A fitted model's guesses for known or invented materials (not simulated directly):

According to ML-r2SCAN+rVV10 with HSE06 band edges, Fm-3m Xe(110)/P21/c Ba2TiO4(10-1) has a barrier height for holes going from Xe to Ba2TiO4 of -1.8 eV.

At the ML-r2SCAN+rVV10 with HSE06 band edges level, R-3m TlSbTe2(11-20)/Cmcm Ta3N5(001) shows a barrier height for holes going from TlSbTe2 to Ta3N5 of 1.2 eV.

At the ML-r2SCAN+rVV10 with HSE06 band edges level, I-43m Ca4Al6O13(100)/F-43m SiC(110) shows a barrier height for holes going from Ca4Al6O13 to SiC of -1.9 eV.

At the ML-r2SCAN+rVV10 with HSE06 band edges level, Pm-3m PbTiO3(100)/P63/mmc SrCuAs(10-10) shows a barrier height for holes going from PbTiO3 to SrCuAs of -2.8 eV.

At the ML-r2SCAN+rVV10 with HSE06 band edges level, P42/nmc Zn3P2(001)/R-3m CuGaO2(01-12) shows a barrier height for holes going from Zn3P2 to CuGaO2 of 1.7 eV.

At the ML-r2SCAN+rVV10 with HSE06 band edges level, Pm-3m KMgF3(100) on P63/mmc GaSe(0001) shows a barrier height for holes going from KMgF3 to GaSe of -3.7 eV.

According to ML-r2SCAN+rVV10 with HSE06 band edges, Pnnm FeAs2(010) on Pm-3m CsPbBr3(100) has a barrier height for holes going from FeAs2 to CsPbBr3 of -0.5 eV.

At the ML-r2SCAN+rVV10 with HSE06 band edges level, P63mc AlN(11-20) on I-4 ZnGa2S4(100) shows a barrier height for holes going from AlN to ZnGa2S4 of 1.1 eV.

According to ML-r2SCAN+rVV10 with HSE06 band edges, Fm-3m CaF2(110)/I-42d CuGaS2(101) has a barrier height for holes going from CaF2 to CuGaS2 of -4.6 eV.

At the ML-r2SCAN+rVV10 with HSE06 band edges level, Pna21 CdP2(100)/Pna21 ZnGeN2(010) shows a barrier height for holes going from CdP2 to ZnGeN2 of 1.0 eV.

According to ML-r2SCAN+rVV10 with HSE06 band edges, Pm-3m TlCl(110) on Cmcm CsCuO(100), fit 2 has a barrier height for holes going from TlCl to CsCuO of -1.6 eV.

At the ML-r2SCAN+rVV10 with HSE06 band edges level, I222 Ag2BaSnS4(100)/Fm-3m CaTe(100) shows a barrier height for holes going from Ag2BaSnS4 to CaTe of 0.1 eV.

According to ML-r2SCAN+rVV10 with HSE06 band edges, P63/m Ca5P3O12F(11-20)/Fm-3m SrTe(100) has a barrier height for holes going from Ca5P3O12F to SrTe of -3.6 eV.

At the ML-r2SCAN+rVV10 with HSE06 band edges level, I41/a BaMoO4(101)/Immm CsS(011) shows a barrier height for holes going from BaMoO4 to CsS of -2.8 eV.

According to ML-r2SCAN+rVV10 with HSE06 band edges, R-3 CaPdF6(01-12) on R-3c AlF3(01-12), fit 2 has a barrier height for holes going from CaPdF6 to AlF3 of 1.3 eV.

According to ML-r2SCAN+rVV10 with HSE06 band edges, Pnma CuSbS2(001)/R-3m NaScO2(0001) has a barrier height for holes going from CuSbS2 to NaScO2 of -0.4 eV.